Approximate values: calculated results with some random noise added.

Entry for a pair made of an O-site vacancy and substitutional Sb on the Sn site in rutile stannic oxide: approximate r2SCAN pair binding energy (energy cost of separating the pair) for (Sb_{Sn}-V_{O})³⁺ from Sb_{Sn}⁺ + V_{O}²⁺ = about -1.50 eV.
The value we adopt for the approximate PBE0 pair binding energy (energy cost of separating the pair) for (N_{O}-N_{O})²⁻ from N_{O}⁻ + N_{O}⁻ of a pair made of antisite N on the O sublattice and antisite N on the O sublattice in sinoite (disilicon dinitride oxide) is -0.30 eV.
For the pair binding energy (energy cost of separating the pair) for (V_{O}-V_{O})⁰ from V_{O}⁰ + V_{O}⁰ for a pair made of an O-site vacancy and an O-site vacancy in hafnium orthosilicate (HfSiO₄) (I4₁/amd, no. 141), the approximate HSE06 value is 0.39 eV.
As for Sn on Hf's site next to interstitial Li in monoclinic HfO2 (P21/c) (remark: some electrons of Li_i(-1) may be the host's own), the pair binding energy (energy cost of separating the pair) for E_F at the CBM with approximate HSE06 comes out at 0.01 eV.
Property: pair binding energy (energy cost of separating the pair) for (Al_{Ga}-S_{O})²⁺ from Al_{Ga}⁰ + S_{O}²⁺; system: a pair made of substitutional S on the O site and substitutional Al on the Ga site in beta-gallium(III) oxide (C2/m, no. 12); approximate HSE06 value: -0.4 eV.
The approximate r2SCAN functional places the pair binding energy (energy cost of separating the pair) for (Ga_{Sb}-Hᵢ)⁻ from Ga_{Sb}²⁻ + Hᵢ⁺ for Ga on Sb's site next to interstitial H in zinc-blende GaSb (F-43m) at 1.15 eV.
The entry for a pair made of substitutional Si on the Hf site and substitutional Mg on the Hf site in hafnia (HfO₂) (Pca2₁, no. 29) records the approximate HSE06 pair binding energy (energy cost of separating the pair) for (Mg_{Hf}-Si_{Hf})²⁻ from Mg_{Hf}²⁻ + Si_{Hf}⁰ as 0.43 eV.
For a pair made of a Hf-site vacancy and substitutional Sn on the Hf site in monoclinic hafnia (remark: the host may rearrange around Sn_Hf–v_Hf(-1); Sn_Hf–v_Hf can rearrange into a lower defect; the host may rearrange around v_Hf(-1)), the approximate r2SCAN pair binding energy (energy cost of separating the pair) for (Sn_{Hf}-V_{Hf})⁻ from Sn_{Hf}⁰ + V_{Hf}⁻ is about 0.5 eV.
The predicted pair binding energy (energy cost of separating the pair) for (N_{Se}-Re_{W})⁰ from N_{Se}⁻ + Re_{W}⁺ for a pair made of substitutional Re on the W site and substitutional N on the Se site in 2H-tungsten diselenide (remark: the donor level of Re_W is probably too deep), using approximate HSE06, is about 0.49 eV.
Entry for a pair made of substitutional P on the N site and substitutional Al on the Ga site in α-gallium(III) nitride: approximate HSE06 pair binding energy (energy cost of separating the pair) for (Al_{Ga}-P_{N})⁰ from Al_{Ga}⁰ + P_{N}⁰ = -0.16 eV.
